According to ML-r²SCAN, amorphous HfZnAlOx (Hf:Zn:Al = 42:38:20) (remark: a learned potential made the glass) has a total dielectric constant (electronic + ionic) of 15.3. At the ML-r²SCAN level, amorphous TaAlOx (Ta:Al = 92:8) (remark: a learned potential made the glass) shows a total dielectric constant (electronic + ionic) of 17.4. At the ML-r²SCAN level, amorphous magnesium zinc oxide (Mg₀.₉₃Zn₀.₀₇O) (remark: a learned potential made the glass) shows a total dielectric constant (electronic + ionic) of 10.0. According to ML-r²SCAN, amorphous Ga–Ge–Te–S (32 at.% Ga, 17 at.% Ge, 41 at.% Te and 10 at.% S) (remark: a learned potential made the glass) has a total dielectric constant (electronic + ionic) of 17.2. At the ML-r²SCAN level, amorphous BTiNbOx (B:Ti:Nb = 84:11:5) (remark: a learned potential made the glass) shows a total dielectric constant (electronic + ionic) of 5.08. At the ML-r²SCAN level, amorphous Si-B-O-N (cation ratio Si:B = 55:45, N/(N+O) = 0.44) (remark: a learned potential made the glass) shows a total dielectric constant (electronic + ionic) of 4.92. At the ML-r²SCAN level, amorphous Al-Ta-O-N (cation ratio Al:Ta = 76:24, N/(N+O) = 0.32) (remark: a learned potential made the glass) shows a total dielectric constant (electronic + ionic) of 12.3. According to ML-r²SCAN, amorphous aluminum gallium oxide (Ga/(Al+Ga) = 0.46) (remark: a learned potential made the glass) has a total dielectric constant (electronic + ionic) of 9.9. At the ML-r²SCAN level, amorphous TaBiAlTiOx (Ta:Bi:Al:Ti = 49:25:14:12) (remark: a learned potential made the glass) shows a total dielectric constant (electronic + ionic) of 20.4. According to ML-r²SCAN, amorphous Hf–Te–Se–S (25 at.% Hf, 33 at.% Te, 20 at.% Se and 22 at.% S) (remark: a learned potential made the glass) has a total dielectric constant (electronic + ionic) of 20.2. At the ML-r²SCAN level, amorphous Au82La18 oxide (remark: a learned potential made the glass) shows a total dielectric constant (electronic + ionic) of 15.7. At the ML-r²SCAN level, amorphous AlHfGaOx (Al:Hf:Ga = 73:14:13) (remark: a learned potential made the glass) shows a total dielectric constant (electronic + ionic) of 10.4. At the ML-r²SCAN level, amorphous Hf-Lu-O-N (cation ratio Hf:Lu = 79:21, N/(N+O) = 0.1) (remark: a learned potential made the glass) shows a total dielectric constant (electronic + ionic) of 19.5. According to ML-r²SCAN, amorphous zirconium titanium hafnium oxide (Ti/(Zr+Ti+Hf) = 0.24, Hf/(Zr+Ti+Hf) = 0.1) (remark: a learned potential made the glass) has a total dielectric constant (electronic + ionic) of 24.5. At the ML-r²SCAN level, amorphous AlHfOx (Al:Hf = 62:38) (remark: a learned potential made the glass) shows a total dielectric constant (electronic + ionic) of 12.7. At the ML-r²SCAN level, amorphous In-Zn-Ga-O (cation ratio In:Zn:Ga = 86:7:7) (remark: a learned potential made the glass) shows a total dielectric constant (electronic + ionic) of 15.7.